These calculated values have been blurred a little, so none is exact.

Using approximate r²SCAN+rVV10 with HSE06 band edges, we find that the conduction band discontinuity ΔE_c (positive if higher in MoSTe) for MoSTe on MoTeSe is about 0.78 eV.
The conduction band discontinuity ΔE_c (positive if higher in ZrSeS) for 1L-ZrSeS/1L-Sb2Te3, according to approximate r²SCAN+rVV10 with HSE06 band edges, is -0.21 eV.
Approximate r²SCAN+rVV10 with HSE06 band edges conduction band discontinuity ΔE_c (positive if higher in WS2) for WS2 on In2Se3-tet: about 0.10 eV.
The table lists the approximate r²SCAN+rVV10 with HSE06 band edges conduction band discontinuity ΔE_c (positive if higher in Mo0.25W0.75S2) for 1L-Mo0.25W0.75S2/1L-SiH as about -1.23 eV.
The conduction band discontinuity ΔE_c (positive if higher in PtSeTe) obtained with approximate r²SCAN+rVV10 with HSE06 band edges for 1L-PtSeTe/1L-Mo0.25W0.75S2 is 0.3 eV.
Our approximate r²SCAN+rVV10 with HSE06 band edges estimate of the conduction band discontinuity ΔE_c (positive if higher in Bi2Te3) for 1L-Bi2Te3/1L-BiTeCl is about 0.27 eV.
For SrFI on InSe, we find the approximate r²SCAN+rVV10 with HSE06 band edges conduction band discontinuity ΔE_c (positive if higher in SrFI) to be about 2.34 eV.
Applied to MgPSe3 on WSe2, approximate r²SCAN+rVV10 with HSE06 band edges gives the conduction band discontinuity ΔE_c (positive if higher in MgPSe3) as about 0.1 eV.
Our approximate r²SCAN+rVV10 with HSE06 band edges estimate of the conduction band discontinuity ΔE_c (positive if higher in GeS) for 1L-GeS/1L-HfS2 is 1.9 eV.
At the approximate r²SCAN+rVV10 with HSE06 band edges level, the conduction band discontinuity ΔE_c (positive if higher in PdS2) for PdS2 on MoTeSe is 0.24 eV.
The entry for 1L-Mo0.5W0.5Te2/1L-PtTeSe records the approximate r²SCAN+rVV10 with HSE06 band edges conduction band discontinuity ΔE_c (positive if higher in Mo0.5W0.5Te2) as 0.6 eV.
Note that the approximate r²SCAN+rVV10 with HSE06 band edges conduction band discontinuity ΔE_c (positive if higher in YOBr) for 1L-YOBr/1L-WSeTe is about 0.92 eV.
Note that the approximate r²SCAN+rVV10 with HSE06 band edges conduction band discontinuity ΔE_c (positive if higher in WSTe) for 1L-WSTe/1L-MoSe2 is about 0.6 eV.
In this work, the conduction band discontinuity ΔE_c (positive if higher in ZrNCl) for 1L-ZrNCl/1L-In2Se3-oct at the approximate r²SCAN+rVV10 with HSE06 band edges level is about 1.1 eV.
In this work, the conduction band discontinuity ΔE_c (positive if higher in LaOCl) for 1L-LaOCl/1L-HfNCl at the approximate r²SCAN+rVV10 with HSE06 band edges level is 1.67 eV.
The conduction band discontinuity ΔE_c (positive if higher in ZrSeS) for 1L-ZrSeS/1L-MoTe2, according to approximate r²SCAN+rVV10 with HSE06 band edges, is -0.7 eV.
